Estimates for ideal, clean interfaces

{"compound": "Nb5Si3(110) (I4/mcm)/Al(110) (Fm-3m) stack", "method": "surrogate r2SCAN+rVV10", "work of separation W_sep [J m⁻²]": 3.4}
{"compound": "Fd-3m ZrMo2(100) on P63mc Ru7B3(0001)", "method": "surrogate r2SCAN+rVV10", "work of separation W_sep [J m⁻²]": 5.23}
{"compound": "CoAsS(010) (Pca2_1)/AlAs(110) (F-43m) stack", "method": "surrogate r2SCAN+rVV10", "work of separation W_sep [J m⁻²]": 1.03}
{"compound": "Ca(100) (Fm-3m)/LiOH(001) (P4/nmm) stack", "method": "surrogate r2SCAN+rVV10", "remark": "this method failed a lab check: work of separation", "work of separation W_sep [J m⁻²]": 0.56}